Estimates for ideal, clean interfaces

- I41/amd NbBO4(100) on Fm-3m Li2O(111): ML-r2SCAN+rVV10 work of separation 1.3 J/m²
- Fm-3m Cu(100) on Imm2 SrSi6N8(010): ML-r2SCAN+rVV10 (remark: this method failed a lab check: work of separation) work of separation 2 J/m²